Surrogate-model predictions

Q: What does estimated r2SCAN+rVV10 give for the Si2CN4(100) [Aea2]/Cu2HgSiTe4(110) [I-42m] interface?
A: The separation work is 0.76 J/m2.

Task: estimate the estimated r2SCAN+rVV10 result for Cmcm Y3Ge4(001) on R3c BiFeO3(11-20) (remark: this method failed a lab check: work of separation).
Answer: separation work 2.48 J/m2

Q: What does estimated r2SCAN+rVV10 give for the ZrMo2(100) [Fd-3m]/Ni(100) [Fm-3m] interface?
A: The separation work is 4.66 J/m2.

Task: estimate the estimated r2SCAN+rVV10 result for a NiAl(110)/Si-ended La2SiO5(010) (X1 oxyorthosilicate type) stack (remark: this method failed a lab check: a work of adhesion's change between two substrates).
Answer: ideal work of separation (W_sep) 1.01 J/m2

Q: What does estimated r2SCAN+rVV10 give for the V3Si(100) [Pm-3n]/SnSe2(0001) [P-3m1] interface (remark: this method failed a lab check: work of separation)?
A: The separation work is 3.25 J/m2.

Q: What does estimated r2SCAN+rVV10 give for the ScRh3(110) [Pm-3m]/PbTiO3(100) [P4mm] interface (remark: this method failed a lab check: work of separation)?
A: The separation work is 2.19 J/m2.

Q: What does estimated r2SCAN+rVV10 give for the Pd(111) [Fm-3m]/IrO2(100) [P4_2/mnm] interface?
A: The separation work is 2.25 J/m2.

Task: estimate the estimated r2SCAN+rVV10 result for a Tl(0001)/ZrSiO4(100) (zircon type) stack (remark: this method failed a lab check: a work of adhesion's change between two substrates).
Answer: ideal work of separation (W_sep) 0.49 J/m2